Estimated by a model fitted to DFT

Formula & Space group & Case & Theory & Result \\
\hline
cubic diamond (carbon) & - & (P_C–Pd_C) defect complex & ML-predicted HSE06 & Eb (neutral defects, isolated defects minus complex) 3.12 eV \\
indium gallium zinc oxide & #10 & (Si_In–N_i) defect complex, ordered alloy & surrogate HSE06 & Eb (Si_In[+] + N_i[+] -> (Si_In–N_i)[2+], isolated defects minus complex) 0.37 eV \\
wurtzite zinc(II) oxide & #186 & (Fe_Zn–Ga_Zn) defect complex & ML-estimated HSE06 & Eb (p-type limit, EF = Ev, isolated defects minus complex) -0.54 eV \\
BN & F-43m & Sc on B's site next to interstitial B & ML-estimated HSE06 & Eb (EF = Ev + Eg/2, isolated defects minus complex) 0.42 eV \\